Machine-learning estimates, not calculations

the TmTl(100) [Pm-3m]/nickel antimonide (10-10) [P6_3/mmc] interface was studied in estimated r2SCAN+rVV10, where its ideal work of separation equals 2.55 J m⁻².
the nickel(111) [Fm-3m]/BaAgSb(10-12) [P6_3/mmc] interface was studied in estimated r2SCAN+rVV10 (remark: this method failed a lab check: work of separation), where its ideal work of separation equals 1.93 J m⁻².
the magnesium(10-10) [P6_3/mmc]/molybdenum diboride (10-14) [R-3m] interface was studied in estimated r2SCAN+rVV10, where its ideal work of separation equals 2.45 J m⁻².
P63/mmc Mo2GaC(10-10) on I4/mmm NbPd3(112) was studied in estimated r2SCAN+rVV10, where its ideal work of separation equals 2.54 J m⁻².
Within estimated r2SCAN+rVV10, the aluminum diboride (0001) [P6/mmm]/tin(101) [I4_1/amd] interface is found to have an ideal work of separation of 1.15 J m⁻².
the TmAu(110) [Pm-3m]/barium orthoplumbate (110) [I4/mmm] interface was studied in estimated r2SCAN+rVV10 (remark: this method failed a lab check: work of separation), where its ideal work of separation equals 2.6 J m⁻².
the scandium monosulfide (100) [Fm-3m]/sodium oxide (110) [Fm-3m] interface was studied in estimated r2SCAN+rVV10 (remark: this method failed a lab check: work of separation), where its ideal work of separation equals 1.46 J m⁻².
Within estimated r2SCAN+rVV10, the LiPd(0001) [P-6m2]/chromium monoboride (111) [Cmcm] interface is found to have an ideal work of separation of 2.94 J m⁻².